* RbBS₃ in P2₁/c, No. 14: ML-r2SCAN hole density-of-states effective mass 3.4 m_0
* K₂SrUTe₄ in P2/m, No. 10: ML-r2SCAN+rVV10 hole density-of-states effective mass 2.0 m_0
* CuCo4(P2O7)4 in P1: ML-r2SCAN+U hole density-of-states effective mass 7 m_0
* Ca6Co(FeN2)2N3 in P21212: ML-r2SCAN hole density-of-states effective mass 5 m_0
* CaSnS₃ in R3̄, No. 148: ML-r2SCAN+rVV10 hole density-of-states effective mass 7 m_0
* C18H18O2S2 in P21/c: ML-r2SCAN+rVV10 hole density-of-states effective mass 8 m_0
* CsCeTiCu3PtO8 in Imma: ML-r2SCAN+U hole density-of-states effective mass 4 m_0
* CoCaF₆ in P4₁2₁2, No. 92: ML-r2SCAN+U hole density-of-states effective mass 11 m_0
* In₂CuAsPO₈ in P4̄2m, No. 111: ML-r2SCAN hole density-of-states effective mass 7 m_0
* AgHgAsS4 in Pc: ML-r2SCAN hole density-of-states effective mass 1.9 m_0
* magnesium selenide (MgSe) in Pnma, No. 62: ML-r2SCAN+rVV10 hole density-of-states effective mass 2.0 m_0
* LiCoZrSe3 in Pmm2: ML-r2SCAN hole density-of-states effective mass 3.5 m_0